Estimates only: a machine-learned model predicted what each named method would give, and no value below is a calculation or measurement. Some random noise has been added.

For a pair made of an interstitial N atom and substitutional Sc on the Ge site (N_{i}–Sc_{Ge}) in zincblende Si0.5Ge0.5 (F-43m, No. 216, ordered alloy), the binding energy (positive if they attract) (between neutral defects) at the ML-HSE level of theory is 2.4 eV.
The ML-HSE binding energy (positive if they attract) (between neutral defects) for interstitial Cr next to interstitial F in zinc-blende SiGe (F-43m, an ordered alloy) is about 1.15 eV.
Entry for a Ru–Pt defect pair (Ru$_{i}$–Pt$_{Ge}$) in α-Ge: ML-HSE binding energy of the complex (positive = bound) for neutral pair from neutral constituents = about 1.4 eV.
System: the interface between Ru(0001) and Zr-terminated orthorhombic perovskite-structured CaZrO3(010) containing 4.2e14 atoms/cm² of N (remark: this method failed a lab check: a work of adhesion's change between two substrates); functional: ML-r²SCAN+rVV10; separation energy per unit area (after relaxation, impurity kept on the side that minimizes the energy): 1.2 J m⁻².
Using ML-r²SCAN+rVV10, we find that the relaxed separation energy per unit area for the Mg(0001)/HfO2(-111) (baddeleyite type) interface after the addition of 4.6 atoms of Cl per square nanometre (remark: this method failed a lab check: a work of adhesion's change between two substrates) is 0.8 J m⁻².
ML-HSE predicts the binding energy (positive if they attract) (between neutral defects) for the B-N pair (B(i)–N(Ge)) in diamond-cubic Ge (Fd-3m, cubic) to be 3.6 eV.
This section concerns Mo(110) on rock salt-structured ZrN(110) with 0.17 ML of C where the two meet (remark: this method has passed no lab check, and failed one on pairs that react), whose work of adhesion (energy per area to part the interface into relaxed surfaces, leaving the impurity where the energy is lower) in ML-r²SCAN+rVV10 is 3.6 J m⁻².
With ML-r²SCAN+rVV10, the relaxed film-substrate work of separation for a film of Cu(001) on ζ-Fe2N-structured W2C(111) with 1.2e15 N atoms per square centimetre at the interface (remark: this method has passed no lab check, and failed one on pairs that react) is 2.06 J m⁻².
[ML-HSE] The complex binding energy for neutral defects (> 0 is attractive) for a defect pair of a Pd substitutional on Si and an interstitial W atom in 3C-silicon carbide (F-43m, #216) is 4.0 eV.
The ML-r²SCAN prediction for the separation energy per unit area (after relaxation, impurity kept on the side that minimizes the energy) of a layer of Cr(110) on a substrate of rock salt-structured NaF(001) with 6.4 atoms/nm² of S sandwiched between them (remark: not checked against measurements) is 0.10 J m⁻².
For the binding energy E_b (neutral defects, energy released on pairing) of substitutional vanadium complexed with substitutional Y in Si, ML-HSE yields 3.33 eV.
For delafossite-structured PdCoO2(01-12) coated with Sn(100), with an amount of O equivalent to 0.17 ML at the boundary (remark: not checked against measurements), the relaxed work of separation (impurity left on the energetically preferred surface) at the ML-r²SCAN level of theory is about 1.42 J m⁻².
With the ML-r²SCAN functional, the relaxed adhesion energy (work per area to split the interface, minimized over which surface keeps the impurity) for spinel-structured MgGa2O4(001) covered first with an amount of H equivalent to 1/4 ML and then with Ru(0001) (remark: not checked against measurements) works out to about 0.79 J m⁻².
For Au at an interstitial site placed at the Sb-on-Si(100) interface (remark: an idealized interface), the minimum segregation energy (interface minus semiconductor interior, at the most favourable site) expected from ML-r²SCAN is about -2.8 eV.
The table lists the ML-HSE binding energy (positive if they attract) (between neutral defects) for a Cr_{Si}-B_{i} pair in zinc-blende SiGe (alloy with ordered site occupancy) as 2.48 eV.
The ML-HSE result for the total complex binding energy (summed formation energies of the neutral constituents minus that of the neutral cluster) of a cluster of one S and one Ge substituted next to a vacancy in diamond cubic Si (Fd-3m) is 3.5 eV.
